Estimated by a model fitted to DFT

Crystal; Functional; Remark; Work of separation [J/m²]
Pm-3m ScPt(110) on P6422 TaSi2(10-11); estimated r2SCAN+rVV10; -; 3.16
P-6m2 WN(0001) on Im-3m Mo(110); estimated r2SCAN+rVV10; -; 7.01
NbAs(103) (I41md) grown on KBiS2(11-20) (R-3m); estimated r2SCAN+rVV10; this method failed a lab check: work of separation; 0.66
ZrN(100) (Fm-3m) grown on Er(10-11) (P63/mmc); estimated r2SCAN+rVV10; -; 2.39